Surrogate-model predictions

Calculations on a pair made of a Ta dopant on a C site and a N dopant on a Si site in 3C-SiC in F-43m, cubic with ML-HSE06 yield a binding energy Eb for (N_Si–Ta_C)[+2] from N_Si[+1] + Ta_C[+1] (positive if bound) of 1.02 eV. With ML-HSE06, we obtain for a pair made of interstitial Cr and a W dopant on a Hf site in polar orthorhombic HfO2 in Pca21, orthorhombic a binding energy Eb for (W_Hf–Cr_i)[+2] from W_Hf[+1] + Cr_i[+1] (positive if bound) of 0.55 eV. Calculations on a pair made of a Ge dopant on a B site and a C dopant on a N site in h-BN in P63/mmc, hexagonal with estimated HSE06 yield a binding energy Eb for (C_N–Ge_B)[0] from C_N[−1] + Ge_B[+1] (positive if bound) of 2.22 eV. Calculations on a pair made of a Sc dopant on a Si site and a Hf dopant on a Si site in alpha-quartz SiO2 in P3221, trigonal with ML-HSE06 yield a binding energy Eb for Fermi energy at the conduction band edge (positive if bound) of -0.19 eV. With surrogate HSE06, we obtain for interstitial Cl next to interstitial Li in beta-Ga2O3 in C2/m a binding energy Eb for (Cl_i–Li_i)[+2] from Cl_i[+1] + Li_i[+1] (positive if bound) of -0.08 eV. Calculations on a pair made of a W dopant on a Ga site and a Ca dopant on a Ga site in GaAs with estimated HSE06 yield a binding energy Eb for neutral pair from neutral constituents (positive if bound) of 1.4 eV. With ML-HSE06, we obtain for a pair made of a Sn dopant on a Ga site and a Li dopant on a Ga site in GaN a binding energy Eb for (Li_Ga–Sn_Ga)[0] from Li_Ga[−1] + Sn_Ga[+1] (positive if bound) of 0.63 eV. With ML-HSE06, we obtain for a pair made of a P dopant on an O site and a Ca dopant on a Zr site in monoclinic ZrO2 a binding energy Eb for Fermi level at the host's own trapped hole's level (positive if bound) of 0.98 eV. With ML-predicted HSE06, we obtain for a pair made of the In vacancy and a La dopant on a Ga site in CuAu-I ordered InGaAs2 (chemically ordered alloy) a binding energy Eb for neutral pair from neutral constituents (positive if bound) of 0.73 eV. Calculations on a pair made of interstitial F and a Mg dopant on an Al site in alpha-Al2O3 with ML-HSE06 yield a binding energy Eb for Fermi energy at the valence band edge (positive if bound) of 0.54 eV. With ML-estimated HSE06, we obtain for a pair made of interstitial vanadium and substitutional C in Si a binding energy Eb for Fermi energy at the conduction band edge (positive if bound) of 0.26 eV. With ML-HSE06, we obtain for a pair made of a Sn dopant on a Cu site and an Al dopant on a Cu site in cuprite (Cu2O) a binding energy Eb for (Al_Cu–Sn_Cu)[0] from Al_Cu[0] + Sn_Cu[0] (positive if bound) of 0.34 eV.